At the ML-r2SCAN+rVV10 level, Rb₁₀Be₂Zn₃Sb₅H₅ [No. 36] shows a me* of 0.51 m₀.
At the ML-HSE06 with spin–orbit coupling level, the Al₀.₁₈₇₅Ga₀.₈₁₂₅As₀.₆₂₅P₀.₃₇₅/Si₁₋ₓGeₓ (x = 0.875) heterojunction grown on In₀.₀₄₈Ga₀.₉₅₂As(110) (remark: this method failed a lab check) shows a CBO (Si₀.₁₂₅Ge₀.₈₇₅ − Al₀.₁₈₇₅Ga₀.₈₁₂₅As₀.₆₂₅P₀.₃₇₅) of -0.26 eV.